Rough figures, taken from calculations and perturbed at random.

For the (+1/0) defect level above the top of the valence band for a H interstitial next to vanadium replacing Si in 4H-silicon carbide (P6<sub>3</sub>mc, #186), the approximate hybrid DFT (HSE06) value is 1.97 eV.
With approximate PBE0, the (0/-2) defect level above the top of the valence band for a native N interstitial next to Hf replacing Al in AlN (aluminum nitride) is about 5.2 eV.
The approximate PBE0 prediction for the (-1/-2) defect level above the top of the valence band of F replacing O next to F replacing O in cubic scandium(III) oxide is 6.5 eV.
The approximate DFT (r2SCAN) result for the (+2/+1) defect level above the top of the valence band of N replacing O next to N replacing O in monoclinic ordered Hf<sub>0.5</sub>Zr<sub>0.5</sub>O<sub>2</sub> (Pc, #7, atomically ordered alloy) is about 1.83 eV.
The approximate hybrid DFT (HSE06) value of the (+2/+1) defect level above the top of the valence band for Zr replacing Sc next to Si replacing Sc in cubic scandium(III) oxide is 4.65 eV.
Method: approximate hybrid DFT (HSE06); property: (0/-1) defect level above the top of the valence band; structure: Se at a substitutional site next to Al at a substitutional site in Si (silicon) (remark: at or just beyond a band edge in HSE06); value: 0.93 eV.
For reference, the approximate DFT (r2SCAN) (+1/0) defect level above the top of the valence band for La replacing Zr next to La replacing Hf in monoclinic ordered Hf<sub>0.5</sub>Zr<sub>0.5</sub>O<sub>2</sub> (Pc, #7, atomically ordered alloy) (remark: the host may rearrange around La_Hf–La_Zr(+1)) is 0.44 eV.
In this work, the (+1/0) defect level above the top of the valence band for Ca vacancy in CaF2 (Fm-3m) (remark: the host may rearrange around v_Ca(+1); a lower state of v_Ca(+1) may be missing; the host may rearrange around v_Ca(0)) at the approximate DFT (r2SCAN) level is about -0.11 eV.
The (-1/-2) defect level above the top of the valence band obtained with approximate hybrid DFT (HSE06) for Mg on Al's site next to N on O's site in alpha-Al2O3 (R-3c) (remark: Mg_Al–N_O(-2) is lower with its parts further apart) is 3.78 eV.
